Surrogate-model predictions

- c-BN(100)/Bi2Te2Se(0001) interface: surrogate r2SCAN+rVV10 work of separation 0.41 J/m²
- IrO2(100)/Nb3Pt(110) interface: surrogate r2SCAN+rVV10 work of separation 5.56 J/m²
- P-6m2 MoP(10-11) on C2/m In2Ge2O7(111): surrogate r2SCAN+rVV10 (remark: this method failed a lab check: work of separation) work of separation 2.08 J/m²
- Ca(001)/ZrO2-terminated BaZrO3(001) interface: surrogate r2SCAN+rVV10 (remark: this method failed a lab check: a work of adhesion's change between two substrates) work of separation 1.01 J/m²
- LaTe(100)/MoP2(010) interface: surrogate r2SCAN+rVV10 work of separation 1.84 J/m²
- In(101) on ThO2(110) (fluorite structure): surrogate r2SCAN+rVV10 (remark: this method failed a lab check: a work of adhesion's change between two substrates) work of separation 0.79 J/m²
- TiSi2(001) [Cmcm]/Li(111) interface: surrogate r2SCAN+rVV10 work of separation 1.83 J/m²
- P42/mnm FeGa3(101) on F-43m GaSb(110): surrogate r2SCAN+rVV10 work of separation 1.78 J/m²